Properties predicted by machine learning (not simulated directly)

## LiHoSeS [P6_3mc]
ML-r2SCAN+rVV10 results
electron effective mass m*: 0.6 m_0

## Na21Ag3Te8O4 [P-3m1]
ML-HSE06 with spin-orbit coupling where it matters, over all directions results
electron effective mass m*: 0.27 m_0

## LaMgOAs [Pmc2_1]
ML-r2SCAN meta-GGA results
electron effective mass m*: 0.5 m_0

## Na6NiF8 [Fm-3m]
ML-r2SCAN+U results
electron effective mass m*: 8 m_0